{"formula": "ZnCd2S3", "sg": "Fdd2, #43", "xc": "ML-r2SCAN", "electronic contribution to the dielectric constant from r2SCAN": 5.51}
{"formula": "CaZn2BeI4", "sg": "I-42m, #121", "xc": "ML-r2SCAN", "electronic contribution to the dielectric constant from r2SCAN": 4.87}
{"formula": "CaCd2In2Se2S4", "sg": "P-1", "xc": "ML-r2SCAN", "electronic contribution to the dielectric constant from r2SCAN": 5.53}
{"formula": "MgFe2O4 (magnesium ferrite)", "sg": "Fd-3m, #227", "xc": "ML-r2SCAN", "optical dielectric constant": 4.82}